Surrogate-model predictions

1. monoclinic HfO2 [P21/c], Nb on Hf's site next to interstitial C: surrogate HSE06 pair binding energy (neutral defects, positive means attraction) 1.13 eV
2. alpha-Al2O3 [R-3c], Ga on Al's site next to interstitial Mn: surrogate HSE06 pair binding energy (Ga$_{Al}^{0}$ + Mn$_{i}^{2+}$ → (Ga$_{Al}$-Mn$_{i}$)$^{2+}$, positive means attraction) 0.12 eV
3. wurtzite AlN [P6$_3$mc, hexagonal], Fe–Be defect pair (Fe$_{i}$–Be$_{Al}$): surrogate HSE06 pair binding energy (Be$_{Al}^{-}$ + Fe$_{i}^{0}$ → (Be$_{Al}$-Fe$_{i}$)$^{-}$, positive means attraction) 0.45 eV
4. α-quartz GeO2 [P3121], La on Ge's site next to P on Ge's site: surrogate HSE06 pair binding energy (E$_F$ at midgap, positive means attraction) 1.35 eV
5. alpha-GaN, Be–Sn defect pair (Be$_{i}$–Sn$_{Ga}$): surrogate HSE06 pair binding energy (neutral defects, positive means attraction) 0.06 eV
6. 4H-SiC, Na–P defect pair (Na$_{i}$–P$_{Si}$): ML-estimated HSE06 pair binding energy (neutral defects, positive means attraction) 0.29 eV
7. c-Si, Mg–Ag defect pair (MgSi–AgSi): ML-predicted HSE06 pair binding energy (neutral defects, positive means attraction) 2.11 eV
8. h-BN, O–Li defect pair (O$_{i}$–Li$_{i}$): ML-predicted HSE06 pair binding energy (Li$_{i}^{+}$ + O$_{i}^{2-}$ → (Li$_{i}$-O$_{i}$)$^{-}$, positive means attraction) 3.41 eV